Machine-learning estimates, not calculations

With estimated HSE, we obtain for a pair made of barium incorporated on the carbon sublattice and a vanadium interstitial defect in zinc blende SiC a binding energy (positive if they attract) (between neutral defects) of 2.23 eV.